Estimated by a model fitted to DFT

Formula & Case & Functional & Remark & Result \\
\hline
m-HfO2 & 1NN complex of the H interstitial with Zr occupying one Hf site & ML-predicted HSE06 & - & binding energy of the pair in charge state +1 0.01 eV \\
rutile GeO2 & complex of a Sc atom occupying a Ge site and substitutional Sc on the Ge sublattice & surrogate HSE06 & shallow levels aren't counted & position of the -1/-2 level above the VBM 1.25 eV \\